Learned estimates of DFT results for possibly hypothetical materials (not first-principles results)

compound & space group & method & density of electronic states at ε$_{F}$ [per eV per atom] \\
\hline
Cu$_{6}$InSi$_{6}$ & Immm & ML-r²SCAN & 0.26 \\
GaPd$_{12}$Cu$_{3}$ & P4/mmm & ML-r²SCAN & 1.0 \\
Pt$_{2}$Sn$_{3}$Sb & Pn-3m & ML-r²SCAN & 0.37 \\
UPtGa$_{5}$ & P4/mmm & ML-r²SCAN & 0.38 \\
Pt$_{2}$CoGa & R-3 & ML-r²SCAN & 0.31 \\
La8MgCr3O11 & P21 & ML-r²SCAN & 0.16 \\
TaRh$_{2}$Si & P4/mmm & ML-r²SCAN & 0.37 \\
ScNi$_{14}$Au & P4/mmm & ML-r²SCAN & 1.2 \\
F$_{5}$Ag$_{2}$Au$_{5}$ & C2/m & ML-r²SCAN & 0.15 \\
In$_{7}$Sb$_{3}$ & Cmmm & ML-r2SCAN+rVV10 & 0.45 \\
VNi$_{7}$ & Fm-3m & ML-r²SCAN & 1.0 \\
YPt$_{2}$Zn$_{3}$ & C2/m & ML-r²SCAN & 0.37 \\